A fitted model's guesses for materials that may not exist (not calculations)

We ran ML-r²SCAN+rVV10 on monoclinic CuAl(11-2)/cubic SrTe(100) (remark: this method failed a lab check) and found that its W_sep is 0.86 J m-2.
When GaMg on amorphous Al2O3 is calculated with ML-r²SCAN (remark: a learned potential made the glass; this method failed a lab check), the Φm,eff is 3.45 eV.
We ran ML-r²SCAN+rVV10 with HSE06 band edges on NiAl(110) on PbWO4(001) and found that its electron Schottky barrier is 1.25 eV.
We ran ML-r²SCAN on an Al/H-terminated diamond(110) Schottky contact and found that its energy per unit interface area is 0.22 J m-2.